Machine-learning estimates, not calculations

Nb3Au(100) [Pm-3n]/Lu2WO6(101) [P2/c] junction; estimated r2SCAN+rVV10 (remark: this method failed a lab check: work of separation); work of separation: 2.55 J/m2
Ni2B(211) [I4/mcm]/HfSi2(010) [Cmcm] junction; estimated r2SCAN+rVV10; work of separation: 4.14 J/m2
TaN(100) [Fm-3m]/Mo3B2(100) [P4/mbm] junction; estimated r2SCAN+rVV10; work of separation: 4.98 J/m2
TmAu(110) [Pm-3m]/Cu3Sn(100) [Pmmn] junction; estimated r2SCAN+rVV10; work of separation: 2.39 J/m2
Pm-3m TiRe(111) on I4/mmm Ba4Sb2O(001); estimated r2SCAN+rVV10 (remark: this method failed a lab check: work of separation); work of separation: 1.7 J/m2
ScGe2(010) [Cmcm]/MoS2(0001) [R3m] junction; estimated r2SCAN+rVV10 (remark: this method failed a lab check: work of separation); work of separation: 1.2 J/m2
IrGe4(10-11) [P3121]/BaPd(010) [Cmcm] junction; estimated r2SCAN+rVV10; work of separation: 1.77 J/m2
TiGe2(010) [Fddd]/GdAlO3(110) [Pnma] junction; estimated r2SCAN+rVV10 (remark: this method failed a lab check: work of separation); work of separation: 1.39 J/m2
V(100) [Im-3m]/TbZn(100) [Pm-3m] junction; estimated r2SCAN+rVV10; work of separation: 3.29 J/m2
RhSi(100) [P213]/Ni3Si(110) [Pm-3m] junction; estimated r2SCAN+rVV10; work of separation: 4.11 J/m2
HfSi(001) [Pnma]/SrZnO2(100) [Pnma] junction; estimated r2SCAN+rVV10 (remark: this method failed a lab check: work of separation); work of separation: 1.06 J/m2
I4/m Ti5Se4(110) on P-6m2 LiPd(10-10); estimated r2SCAN+rVV10; work of separation: 1.92 J/m2